Properties predicted by machine learning for possibly hypothetical materials (not first-principles results).

ML-DFT (r2SCAN) run on Sr-Ca-Pd-Pt compound SrCa₂Pd₂Pt₇ (R3̄m, rhombohedral), neutral vacancy on the platinum sublattice, at the Pt-rich extreme finished: E_f = 1.7 eV